At the ML-r2SCAN+rVV10 level, Sr3TeS2 (space group Immm) shows a universal anisotropy of 0.71.

At the ML-r2SCAN+rVV10 level, Bi6Ge2CuSe3 (space group C2/m) shows a reflectance at 633 nm of 60.4 %.